Estimates from a network trained on simulations for possibly hypothetical materials:

Crystal & Space group & Functional & Result \\
\hline
PdCo & P6$_{3}$/mmc & ML-r2SCAN meta-GGA & ε$_{2}$^inter(5 eV) 5.1 \\
YRh$_{5}$Sn$_{2}$ & Immm & ML-r2SCAN meta-GGA & reflectivity at the dip 53 % \\
Co$_{3}$Ge$_{2}$ & Cmcm & ML-r2SCAN meta-GGA & ε″(633 nm) 19 \\
Ga4SbN3 & P63/mmc & ML-r2SCAN meta-GGA & phonon contribution to the Helmholtz free energy (T = 1000 K) -266 meV atom⁻¹ \\
Ca$_{2}$GdGaO$_{5}$ & Cmc2$_{1}$ & ML-r2SCAN meta-GGA & highest thickness coupling coefficient k_t² 1.6 % \\
CaCr2Zn & R-3m & ML-r2SCAN meta-GGA & ε$_{2}$^inter(0.5 eV) 32 \\
Zr$_{3}$Pt$_{3}$Zn$_{2}$Al & P4mm & ML-r2SCAN meta-GGA & ε$_{1}$ at 633 nm 5 \\
(100) Na$_{2}$CeS$_{3}$ surface & C2/m & ML-r2SCAN meta-GGA & mean tensile surface stress (τ$_{11}$ + τ$_{22}$)/2 0.2 N/m \\
Ti$_{7}$O$_{8}$C$_{3}$ & P2/m & ML-DFT (PBEsol) & V/N 11 A^3/atom \\
Y3FePt2In2Sn & Amm2 & ML-r2SCAN meta-GGA & single-crystal elastic constant C66 60 GPa \\
SeHg$_{3}$F$_{8}$ & Pm-3m & ML-r²SCAN shifted to the HSE06 gap & zero-frequency electronic refractive index 1.9 \\
ScBr2 & C2/m & ML-r²SCAN+U+rVV10 shifted to the HSE06 gap & refractive index at 589 nm 2.1 \\